1. tetragonal ordered Sn₀.₅Si₀.₅GaAs₂ (I-42m), (101) facet: ML-r2SCAN meta-GGA specific surface energy 0.63 J m⁻²
2. crystalline Os3NbN4 on amorphous HfO2: ML-r2SCAN meta-GGA (remark: a learned potential made the glass) work per unit area to separate the interface without relaxation 1.79 J m⁻²
3. tetragonal Y₇InV₈O₃₂ (I-4): ML-r2SCAN meta-GGA (remark: without LO-TO splitting) highest phonon wavenumber at q = 0 (without LO–TO splitting) 893 cm^-1
4. Mg₂La/Si(100) stack: ML-r2SCAN with HSE06 band edges (remark: this method failed a lab check) n-type barrier height 0.16 eV
5. Fm-3m CaF₂(110) deposited on Fm-3m Rb₂Se(111): ML-r2SCAN+rVV10 with HSE06 band edges Ev(CaF₂) - Ev(Rb₂Se) -4.70 eV
6. tetragonal Mg₁₀Ga₃PdRh (I4/mcm): ML-r2SCAN meta-GGA plasma energy 4.40 eV
7. orthorhombic PbZrO₄ (Cmmm), antisite O on the Pb sublattice (O_{Pb}): ML-HSE06 hybrid DFT (remark: further charges may be stable) acceptor ionization energy (0/−) 1.82 eV
8. triclinic Rb₂Sc₂Te₅ (P-1): ML-r2SCAN+rVV10 E_f -1.27 eV/atom
9. trigonal GdYO₂Se (P3m1): ML-HSE06 hybrid DFT estimated VBM–CBM gap 3.12 eV
10. germanium-antimony-selenium glass (36 at.% Ge, 29 at.% Sb and 35 at.% Se): an ML model of a learned potential mass density (ρ) 5.15 g/cm^3
11. NaTa0.5Sb0.5O3/LaGaO3 on SrZr0.5Ti0.5O3(001): an ML model of a dielectric-dependent hybrid + spin-orbit coupling (remark: this method failed a lab check) Ev(NaTa₀.₅Sb₀.₅O₃) - Ev(LaGaO₃) -0.37 eV
12. interface between Ga(010) and LiTaO₃(10−10) (lithium niobate structure): ML-r2SCAN+rVV10 with HSE06 band edges n-type barrier height 1.08 eV
13. rhombohedral Rb₂LiGaF₆ (R-3m): ML-r2SCAN+rVV10 effective mass of electrons 0.57 m_0
14. AlSb: ML-r2SCAN+rVV10 direction-averaged coefficient of linear thermal expansion (CLTE) at 300 K 4.4 ppm/°C
15. cubic B₈SbAs₇ (F-43m), antisite As on the B sublattice (As_{B}), in the growth that favours it most: ML-r2SCAN with HSE06 band edges (remark: further charges may be stable) midgap formation energy 3.31 eV
16. cubic Mn (Im-3m), dilute Pt dopant: ML-r2SCAN meta-GGA solution enthalpy referenced to the pure solute element -1.23 eV
17. I4/mcm Ni2B(101) on P4/nmm BaHI(001): ML-r2SCAN+rVV10 with HSE06 band edges (remark: this method failed a lab check) n-type barrier height 1.44 eV
18. rhombohedral ScCu₃As₂ (R3m): ML-r2SCAN meta-GGA estimated VBM–CBM gap 0.00 eV
19. germanium-antimony-tellurium-selenium glass (32 at.% Ge, 7 at.% Sb, 40 at.% Te and 21 at.% Se): ML-r2SCAN+rVV10 (remark: a learned potential made the glass) Young's modulus (Y) 21.8 GPa
20. V6Pb3N4 (P-6m2): ML-r2SCAN meta-GGA E_f -0.78 eV/atom
21. orthorhombic HfSnS₃ (Pnma), Gd on the Hf site (Gd_{Hf}): ML-r2SCAN+rVV10 with HSE06 band edges (remark: further charges may be stable; 4f levels left out) acceptor ionization energy (0/−) 0.02 eV
22. triclinic Cs₂KGaAs₂ (P-1): ML-r2SCAN+rVV10 estimated VBM–CBM gap 1.00 eV
23. cubic MnPd₇Si₄ (P-43m): ML-r2SCAN meta-GGA G 45.2 GPa
24. orthorhombic Ba₂YGaTe₅ (Cmc2₁), Co on the Ga site (Co_{Ga}), in the growth that favours it most: ML-r2SCAN+rVV10 with HSE06 band edges (remark: further charges may be stable) midgap formation energy 0.53 eV
25. single-layer PdSe₂/NiSi₂(111) interface: ML-r2SCAN+rVV10 with HSE06 band edges (remark: this method failed a lab check) n-type barrier height 0.98 eV
26. Nb₃Ir/AlP(001) stack: ML-r2SCAN with HSE06 band edges (remark: this method failed a lab check) n-type barrier height 0.56 eV
27. In0.125Al0.875As/CdS on InP(001): ML-HSE06 + spin-orbit coupling (remark: this method failed a lab check) Ev(In₀.₁₂₅Al₀.₈₇₅As) - Ev(CdS) 1.14 eV
28. monoclinic Cu₂HgSiTe₂Se₂ (C2), N on the Se site (N_{Se}): ML-HSE06 hybrid DFT (remark: further charges may be stable) acceptor ionization energy (0/−) 0.03 eV
29. Ti-In-O glass (cation ratio Ti:In = 60:40): ML-r2SCAN+rVV10 (remark: a learned potential made the glass) formation energy -2.82 eV/atom
30. triclinic ordered Ba₀.₅Sr₀.₅Zn₈S₉ (P1), Sb on the S site (Sb_{S}): ML-r2SCAN with HSE06 band edges (remark: further charges may be stable) acceptor ionization energy (0/−) 1.26 eV
31. trigonal BaMgIrO₆ (P312), (11-22) facet: ML-r2SCAN meta-GGA ionization potential (IP) 5.67 eV
32. MgZn3Ga2Te7 (Pmmn): ML-r2SCAN+rVV10 (remark: without LO-TO splitting) highest phonon wavenumber at q = 0 (without LO–TO splitting) 283 cm^-1